{"compound": "AsHf4N2Y", "space_group": "P-6m2", "method": "ML-r2SCAN", "luminous transmittance of a 10 nm thick film [%]": 27.5}
{"compound": "Eu3Cu2Au3", "space_group": "Cmcm", "method": "ML-r2SCAN", "luminous transmittance of a 10 nm thick film [%]": 33.4}
{"compound": "AlSiZr4", "space_group": "P4mm", "method": "ML-r2SCAN", "luminous transmittance of a 10 nm thick film [%]": 24.8}
{"compound": "GaMgPtRh", "space_group": "F-43m", "method": "ML-r2SCAN", "luminous transmittance of a 10 nm thick film [%]": 32.7}
{"compound": "LaSc3Te4", "space_group": "Cmmm", "method": "ML-r²SCAN+rVV10", "luminous transmittance of a 10 nm thick film [%]": 73.3}
{"compound": "AgRhY", "space_group": "P6_3/mmc", "method": "ML-r2SCAN", "luminous transmittance of a 10 nm thick film [%]": 21.0}
{"compound": "AuInNb2", "space_group": "I4/mmm", "method": "ML-r2SCAN", "luminous transmittance of a 10 nm thick film [%]": 21.8}
{"compound": "AuMoPd2", "space_group": "P4/mmm", "method": "ML-r2SCAN", "luminous transmittance of a 10 nm thick film [%]": 17.9}
{"compound": "AlBiSe2", "space_group": "P4mm", "method": "ML-r2SCAN", "luminous transmittance of a 10 nm thick film [%]": 49.5}
{"compound": "InLa2O", "space_group": "Amm2", "method": "ML-r2SCAN", "luminous transmittance of a 10 nm thick film [%]": 34.3}
{"compound": "Zr3ScZn8", "space_group": "R3m", "method": "ML-r2SCAN", "luminous transmittance of a 10 nm thick film [%]": 28.9}
{"compound": "AuLa2Ni4Si3", "space_group": "P-4m2", "method": "ML-r2SCAN", "luminous transmittance of a 10 nm thick film [%]": 30.1}